Predictions of a model fitted to DFT for real and hypothetical materials (not calculations):

formula	space group	theory	average sound speed v$_{avg}$ [km s⁻¹]
orthorhombic Ag$_3$Zr$_2$Sc$_3$	Immm, #71	ML-r2SCAN	2.49
triclinic AgCu$_2$P$_2$	P1, #1	ML-r2SCAN+rVV10	2.58
hexagonal Sc$_6$Ge$_5$SO$_2$	P$\bar{6}$, #174	ML-r2SCAN	3.89
Nb4NiSi	P4/mcc	ML-r2SCAN	4.11
orthorhombic ZrCuCaO$_4$	Imma, #74	ML-r2SCAN	3.35
rhombohedral Cr$_2$LaYO$_6$	R3, #146	ML-r2SCAN+U	4.30
hexagonal Au$_3$PtPdZn	P6$_3$/mmc, #194	ML-r2SCAN	1.73
orthorhombic Al$_{11}$Ca$_3$	Immm, #71	ML-r2SCAN	4.17
cubic CoZrC	Pm$\bar{3}$m, #221	ML-r2SCAN	4.54
hexagonal ZnAuRh$_2$Ba$_4$	P$\bar{6}$m2, #187	ML-r2SCAN+rVV10	1.090
tetragonal Zr$_8$N$_5$	P$\bar{4}$m2, #115	ML-r2SCAN	4.02
monoclinic ScMnMgO$_4$	C2/c, #15	ML-r2SCAN+U+rVV10	4.65
cubic Sn$_5$Ru$_3$Sm$_2$	I$\bar{4}$3m, #217	ML-r2SCAN	2.45
hexagonal Zn$_4$Ti$_6$Sr	P$\bar{6}$m2, #187	ML-r2SCAN	3.22
cubic Nb$_6$Ca$_4$O$_{19}$	I23, #197	ML-r2SCAN	2.86
monoclinic MgBiBaF$_7$	P2$_1$/c, #14	ML-r2SCAN	2.39
monoclinic AlAg$_2$SeS$_2$	Cc, #9	ML-r2SCAN	1.77
monoclinic UTi$_4$Se$_5$	C2/m, #12	ML-r2SCAN	2.99
AuCuPS4	I-4	ML-r2SCAN	2.00
trigonal Y$_2$CaSe$_3$	P$\bar{3}$m1, #164	ML-r2SCAN+rVV10	3.05
ScVSi	Pnma	ML-r2SCAN	4.68
tetragonal Ni$_7$Ta$_2$Ca$_3$Sr$_3$	P4/mmm, #123	ML-r2SCAN	2.34
Ti2Ga7Rh8	Pm-3m	ML-r2SCAN	2.80
rhombohedral Al$_3$Au$_8$	R$\bar{3}$c, #167	ML-r2SCAN	1.56
tetragonal Zn$_2$NbTa	P4/mmm, #123	ML-r2SCAN	2.89
hexagonal Zr$_3$MgHfLa$_3$Sb$_{10}$	P6$_3$/mcm, #193	ML-r2SCAN+rVV10	2.63
monoclinic InRh$_4$Y	C2/m, #12	ML-r2SCAN	2.75
monoclinic Ni$_3$Ir$_4$Sc$_2$	C2/m, #12	ML-r2SCAN	2.98
trigonal As$_4$InTe$_2$Se	P$\bar{3}$m1, #164	ML-r2SCAN+rVV10	1.81
rhombohedral PtNa$_8$O$_6$	R$\bar{3}$, #148	ML-r2SCAN	3.32
La3Cu8Ga3	C2/m	ML-r2SCAN	2.23
rhombohedral In$_4$ZnSb$_4$S	R3m, #160	ML-r2SCAN+rVV10	2.22